Machine-learning estimates (not calculations)

ML-r²SCAN gives a crystalline Nb3VC4/HfO2 stack (remark: a learned potential made the glass; this method failed a lab check) a metal gate effective work function of 4.22 eV. ML-r²SCAN gives a largely disordered Ru3Pt/Al2O3 stack (remark: a learned potential made the glass; this method failed a lab check) a metal gate effective work function of 4.99 eV. ML-r²SCAN predicts that LaTi on amorphous SiO2 (remark: a learned potential made the glass; this method failed a lab check) has a metal gate effective work function of 3.08 eV. ML-r²SCAN predicts that crystalline Ru3Hf on amorphous SiO2 (remark: a learned potential made the glass; this method failed a lab check) has a metal gate effective work function of 4.21 eV.